Surrogate-model predictions for possibly hypothetical materials.

With ML-r²SCAN+SOC, we obtain for Na5PaS5 (C2/m) a conduction-electron spin splitting of 0.0 meV.
Calculations on Sr7H12F2 (P-6) with ML-r²SCAN shifted to the HSE06 gap yield an ordinary refractive index at 589 nm of 1.88.
With ML-r²SCAN+U, we obtain for cadmium tellurite (CdTeO3) (Imma) a magnetic moment of 0.000 μB/atom.
With ML-DFT-r2SCAN, we obtain for SnAg4Ca5 (P4/mmm) (remark: probably metallic, and in good metals electrons carry most of the heat) a κL,min of 0.475 W/(m·K).